Estimated by a model fitted to DFT

formula & functional & interfacial work of separation [J/m2] \\
\hline
Cmcm Pd3Te2(010) on I41/amd YSi2(001) & ML-r²SCAN+rVV10 & 2.6 \\
I-42d CuAlSe2(110) on P6222 CrSi2(10-10) & ML-r²SCAN+rVV10 & 1.46 \\